ML estimates for known or invented materials (not calculations)

[ML-r2SCAN meta-GGA] BeB2C (space group C2): ω_p = 2.99 eV
[ML-r2SCAN meta-GGA] PtHg2S2 (space group Ibam): ω_p = 1.52 eV
[ML-r2SCAN meta-GGA] V12ZnBi3 (space group Pmmm): ω_p = 1.37 eV
[ML-r2SCAN meta-GGA] V11C12 (space group P-1): ω_p = 3.43 eV
[ML-r2SCAN meta-GGA] MgZr4Pd5 (space group P4/mmm): ω_p = 4.99 eV
[ML-r2SCAN meta-GGA] Y2Mn5Co12 (space group P4/mmm): ω_p = 2.97 eV
[ML-r2SCAN meta-GGA] Sc3La8Sb (space group R3m): ω_p = 1.76 eV
[ML-r2SCAN meta-GGA] Y3MgRh4 (space group R-3m): ω_p = 4.78 eV
[ML-r2SCAN+rVV10] Ag2As2Se5 (space group P-31m): ω_p = 2.77 eV
[ML-r2SCAN meta-GGA] SrCu3Sn2 (space group P-4m2): ω_p = 5.26 eV
[ML-r2SCAN meta-GGA] Ca4In3Ga (space group P4/mmm): ω_p = 5.99 eV
[ML-r2SCAN meta-GGA] Ca8Mg3In4Ga9Pd4 (space group Cm): ω_p = 3.23 eV
[ML-r2SCAN meta-GGA] Nb2MoMn (space group Fm-3m): ω_p = 5.50 eV
[ML-r2SCAN meta-GGA] CdGeSbP (space group R3m): ω_p = 0.93 eV
[ML-r2SCAN meta-GGA] Co3GaN (space group Pm-3m): ω_p = 3.03 eV
[ML-r2SCAN meta-GGA] Ta4Ru13Si4 (space group F-43m): ω_p = 1.90 eV
[ML-r2SCAN meta-GGA] Sc3PtAl3Si2 (space group P-62m): ω_p = 3.10 eV
[ML-r2SCAN meta-GGA] Y2Sc2SiGeB4Mo6 (space group I-42m): ω_p = 2.69 eV
[ML-r2SCAN meta-GGA] Sc13P2 (space group P-1): ω_p = 1.22 eV
[ML-r2SCAN meta-GGA] Ba2IrAgN (space group P4/mmm): ω_p = 4.33 eV
[ML-r2SCAN meta-GGA] Al8CrRuRh2 (space group P4mm): ω_p = 2.65 eV
[ML-r2SCAN meta-GGA] InLaNa2Zn2 (space group P-3m1): ω_p = 3.12 eV
[ML-r2SCAN meta-GGA] Ni5Pt3 (space group P4/mmm): ω_p = 6.48 eV
[ML-r2SCAN meta-GGA] La2Pd4Ga3 (space group Cmce): ω_p = 2.87 eV